Surrogate-model predictions

Pm-3m HoRh(111) on P63/mmc Ta2GaC(0001) | ML-estimated r2SCAN+rVV10 | work of separation: 4.21 J/m²
Ta2O5(100) (C2/c)/Ag2SO4(001) (Fddd) interface | ML-estimated r2SCAN+rVV10 | work of separation: 1.26 J/m²
C2/m Pt3Si(10-1) on P63/mmc La(0001) | ML-estimated r2SCAN+rVV10 | work of separation: 3.94 J/m²
Li(110) deposited on diamond-type C(110) | ML-estimated r2SCAN+rVV10 (remark: this method failed its lab check) | work of separation: 2.53 J/m²
SrTl(111) (Pm-3m)/Cs2P3(001) (Fmmm) interface | ML-estimated r2SCAN+rVV10 (remark: this method failed a lab check: work of separation) | work of separation: 0.27 J/m²
Si3Ge(110) (P-4m2) [diamond structure (100)]/RuS2(100) (Pa-3) interface | ML-estimated r2SCAN+rVV10 | work of separation: 2.15 J/m²
Zn(10-10) (P6_3/mmc)/Sn(100) (I4_1/amd) interface | ML-estimated r2SCAN+rVV10 | work of separation: 0.97 J/m²
KLuS2(0001) (R-3m)/PrNbO4(22-1) (C2/c) interface | ML-estimated r2SCAN+rVV10 | work of separation: 0.28 J/m²